# Predictions of a model fitted to DFT for real and hypothetical materials (not first-principles results)

When P-3m1 SnS<sub>2</sub>(0001) grown on P3<sub>1</sub>21 B<sub>2</sub>O<sub>3</sub>(01-11) is calculated with ML-r2SCAN+rVV10 with HSE06 band edges, the valence offset (film less substrate) is 2.32 eV.